formula & space group & system & method & remark & result \\
\hline
Pd deposited on diamond(111) & - & - & ML-DFT (r2SCAN) & - & interfacial energy 3.35 J/m2 \\
YRh on Si(111) & - & - & ML-r²SCAN with HSE06 band edges & this method failed a lab check & barrier height Φ$_{Bn}$ 0.34 eV \\
LiVS2 & P63/mmc & - & ML-HSE06, on the structure from r²SCAN+rVV10 & - & electronic contribution to the relative permittivity at the HSE06 level 10.9 \\
La2Pd2In & P4/mbm & - & ML-DFT (PBEsol) & - & formation energy -0.83 eV/atom \\
CuPrGe & P$\bar{6}$m2, hexagonal & - & ML-DFT (r2SCAN) & - & bulk modulus K 87 GPa \\
Ho4Ni10Ga21 & C2/m & neutral Ga vacancy, Ga-rich & ML-DFT (r2SCAN) & - & formation enthalpy 1.05 eV \\
amorphous P28Sb19Se53 & - & - & ML-DFT (r2SCAN) & a learned potential made the glass & static relative permittivity 18.0 \\
AuCsBrCl$_2$ & I4/mmm, tetragonal & - & ML-r²SCAN+rVV10 & - & formation energy -1.24 eV/atom \\
Cd$_{0.9375}$Mg$_{0.0625}$S$_{0.1875}$Se$_{0.6875}$Te$_{0.125}$–In$_x$Ga$_{1-x}$P (x = 0.8125) heterointerface grown on AlAs$_{0.55}$Sb$_{0.45}$(001) & - & - & ML-HSE06+SOC & this method failed a lab check & ΔE$_c$ (In$_{0.8125}$Ga$_{0.1875}$P relative to Cd$_{0.9375}$Mg$_{0.0625}$S$_{0.1875}$Se$_{0.6875}$Te$_{0.125}$) 0.27 eV \\
Mg3La on Si(001) & - & - & ML-r²SCAN with HSE06 band edges & this method failed a lab check & barrier height Φ$_{Bn}$ 0.16 eV \\
amorphous Hf3N4 on InAs & - & - & ML-r²SCAN with hybrid band edges & a learned potential made the glass; this method failed a lab check & electron barrier height 1.87 eV \\
VRb$_3$O$_4$ & Pnma, orthorhombic & - & ML-DFT (r2SCAN) & - & static ε$_r$ 7.8 \\
In0.8125Ga0.1875As/GaP0.375Sb0.625 on GaP(001) & - & - & ML-HSE06+SOC & this method failed a lab check & ΔE$_c$ (GaP$_{0.375}$Sb$_{0.625}$ relative to In$_{0.8125}$Ga$_{0.1875}$As) 0.48 eV \\
In0.125Al0.1875Ga0.6875As/GaAs0.125P0.875 on GaAs(001) & - & - & ML-HSE06+SOC & this method failed a lab check & ΔE$_c$ (GaAs$_{0.125}$P$_{0.875}$ relative to In$_{0.125}$Al$_{0.1875}$Ga$_{0.6875}$As) 0.05 eV \\
In & Fd$\bar{3}$m, cubic & dilute Al impurity & ML-DFT (r2SCAN) & - & solution enthalpy referenced to the pure solute element 0.49 eV \\
a-Si$_{48}$Te$_{27}$As$_{25}$ & - & - & ML-r²SCAN+rVV10 & a learned potential made the glass & formation energy per atom 0.07 eV/atom \\